Surrogate-model predictions

| Crystal | Theory | Remark | Result |
|---|---|---|---|
| V3B4 (110) [Immm]/Na (100) [Im-3m] stack | surrogate r²SCAN+rVV10 | - | separation work 1.38 J/m² |
| R-3m Y2C(0001) on C2/m TaAs2(10-1) | surrogate r²SCAN+rVV10 | - | separation work 2.71 J/m² |
| Na (110) in contact with YB2 (10−11) | surrogate r²SCAN+rVV10 | this method has passed no lab check, and failed one on pairs that react | ideal work of separation (W_sep) 1.01 J/m² |
| WN (10-10) [P-6m2]/NdB3O6 (10-1) [C2/c] stack | surrogate r²SCAN+rVV10 | this method failed a lab check: work of separation | separation work 0.69 J/m² |